Output of a DFT surrogate for known or invented materials

Q: What does ML-DFT-r2SCAN give for Ta<sub>6</sub>Al<sub>10</sub>B<sub>2</sub>Ru<sub>3</sub>Au<sub>5</sub> in Cmcm?
A: The ΔH<sub>f</sub> is -0.5 eV per atom.

Task: estimate the ML-r²SCAN+rVV10 result for YCuSn in F-43m.
Answer: ΔH<sub>f</sub> -0.7 eV per atom

Task: estimate the ML-DFT-r2SCAN result for Zr<sub>2</sub>RuSb<sub>2</sub> in F-43m.
Answer: ΔH<sub>f</sub> -0.7 eV per atom

Task: estimate the ML-r²SCAN+rVV10 result for distrontium silicide (Sr<sub>2</sub>Si) in Fm-3m.
Answer: ΔH<sub>f</sub> -0.4 eV per atom

Task: estimate the ML-r²SCANh result for La9In3O14F8 in R3.
Answer: ΔH<sub>f</sub> -3.5 eV per atom

Q: What does ML-DFT-r2SCAN give for YRhAs in P4<sub>2</sub>/mnm?
A: The ΔH<sub>f</sub> is -1.2 eV per atom.

Task: estimate the ML-DFT-r2SCAN result for RbNa<sub>2</sub>MgH<sub>5</sub> in P6<sub>3</sub>/mmc.
Answer: ΔH<sub>f</sub> -0.3 eV per atom

Q: What does ML-DFT-r2SCAN give for W<sub>6</sub>IrAu in Pm-3?
A: The ΔH<sub>f</sub> is 0.1 eV per atom.